Rough figures, taken from calculations and perturbed at random

1. wurtzite ZnO (space group P63mc), Zn monovacancy in the first coordination shell of substitutional In on the Zn site: approximate HSE06 transition level for 0/-1 relative to the VBM 0.51 eV
2. Hf0.5Zr0.5O2 in hafnia's polar orthorhombic form, with Hf and Zr in alternate (001) planes, complex of a F_O substitution and substitutional Si on the Hf sublattice: approximate HSE06 (remark: some electrons of F_O–Si_Hf(-3) may be the host's own; some electrons of F_O–Si_Hf(-5) may be the host's own; F_O–Si_Hf(-5) may not be converged) energy of the -3/-5 transition above the valence band top 5.28 eV
3. monoclinic ZrO2 (space group P21/c), Ca_Zr substitution next to Ti on the Zr site: approximate HSE06 (remark: the host may rearrange around Ca_Zr–Ti_Zr(+1); a lower state of Ca_Zr–Ti_Zr(+1) may be missing; the host may rearrange around Ca_Zr–Ti_Zr(0)) transition level above valence band (+1/0) 0.65 eV
4. α-Al2O3 (space group R-3c), Y_Al-V_O complex: approximate HSE06 +2/+1 ionization level above the VBM 3.57 eV
5. wurtzite GaN, Ca_Ga-S_N complex: approximate HSE06 binding energy (positive if they attract) (Fermi level at mid-gap) 0.65 eV
6. CaF2 (space group Fm-3m), interstitial W diffusion, fluorite-type, charge +2: approximate r2SCAN (remark: 4 of the search's elastic bands or relaxations gave no result, which could hide a lower path; r2SCAN's barrier changed by -0.58 eV from the smaller supercell to the larger, so it may not be converged in the cell's size; The program warned of excitonic_instability at the lowest form or on the highest hop, so an electronic state may not be the lowest; At the highest saddle the closed shell isn't the lowest electronic state) activation energy for migration (in all three dimensions) 3.58 eV
7. wurtzite BeO, F on the O site paired with Li at a Be site: approximate HSE06 binding energy when E_F lies at the valence band's top 0.56 eV
8. anatase (TiO2), Al_Ti-Mg_Ti complex: approximate HSE06 (remark: the host may rearrange around Al_Ti–Mg_Ti(+1); a lower state of Al_Ti–Mg_Ti(+1) may be missing; the host may rearrange around Al_Ti–Mg_Ti(0)) transition level above valence band (+1/0) 0.79 eV
9. YOF (space group R-3m), interstitial He diffusion, rhombohedral, charge 0: approximate HSE06 rate-limiting migration barrier (within the (0 0 1) plane) 2.03 eV
10. HfO2 (space group Pca21), Y on Hf's site next to interstitial H: approximate HSE06 neutral complex dissociation energy 5.26 eV
11. 4H-SiC, substitutional B on the C site next to substitutional B on the C site: approximate HSE06 binding energy for B_C(-1) + B_C(-1) → B_C–B_C(-2) -0.04 eV
12. wurtzite AlN (space group P63mc), 1NN complex of the Be-on-Al substitution with C substituting for N: approximate HSE06 ε(0/-1) − E_V 1.47 eV
13. beta-Ga2O3, Si_Ga substitutional defect adjacent to Zr at a site normally held by Ga: approximate HSE06 binding energy (positive if they attract) (between neutral defects) -0.09 eV
14. MgO (space group Fm-3m), -1 state of mobile interstitial H, rock-salt: approximate r2SCAN kinetic barrier to long-range diffusion (in all three dimensions) 1.48 eV
15. C (space group Fd-3m), substitutional N on the C sublattice diffusing with a C vacancy [0], diamond-cubic, unpaired electrons: 1: approximate r2SCAN diffusion barrier (in all three dimensions) 5.49 eV
16. α-quartz SiO2, complex of a nitrogen atom occupying an oxygen site and tin at a silicon site: approximate HSE06 (remark: the host may rearrange around N_O–Sn_Si(+3); N_O–Sn_Si(+3) may not be converged) binding energy associated with N_O(+1) + Sn_Si(0) + 2 h⁺ → N_O–Sn_Si(+3) 1.04 eV
17. germanium, H atom at an interstitial site paired with an O_i interstitial: approximate HSE06 (remark: at or just beyond a band edge in HSE06) charge transition level (+1/-1) below the conduction band minimum 0.43 eV
18. diamond cubic Si, In at a Si site next to a Si interstitial: approximate HSE06 (remark: at or just beyond a band edge in HSE06) location of ε(0/-1) above the valence band edge 1.74 eV
19. zinc-blende ZnTe, Cl_Te-V_Te pair: approximate HSE06 (remark: v_Te can rearrange into a lower defect) binding energy of the complex formed via Cl_Te(+1) + v_Te(+2) → Cl_Te–v_Te(+3) -0.23 eV
20. CuAu-I ordered InGaAs2, first-neighbour pair formed by the Te_As substitutional defect and one Sn atom in place of a host In atom, an ordered alloy: approximate HSE06 binding energy when E_F lies at the valence band's top -0.1 eV
21. zinc-blende SiGe, substitutional Ga on the Si sublattice paired with a F interstitial, an ordered alloy: approximate HSE06 (remark: Ga_Si–F_i(0) can rearrange into a lower defect; Ga_Si–F_i can rearrange into a lower defect; F_i(+1) can rearrange into a lower defect; F_i can rearrange into a lower defect) pair binding energy at total charge 0 0.23 eV
22. rutile SnO2 (space group P42/mnm), In atom occupying a Sn site paired with an extra, interstitial H atom: approximate HSE06 pair binding energy at total charge +1 0.14 eV
23. β-Si3N4, Ti substituting for Si beside P substituting for Si: approximate HSE06 (remark: some electrons of P_Si–Ti_Si(-5) may be the host's own; P_Si–Ti_Si(-5) may not be converged; some electrons of P_Si(-3) may be the host's own) stabilization energy of the pair in P_Si(-3) + Ti_Si(-2) → P_Si–Ti_Si(-5) -1.27 eV
24. cuprite Cu2O, one H atom in an interstitial position and the H interstitial side by side: approximate HSE06 (remark: the host may rearrange around H_i–H_i(-2); the host may rearrange around H_i(-1)) binding energy for H_i(-1) + H_i(-1) → H_i–H_i(-2) 0.86 eV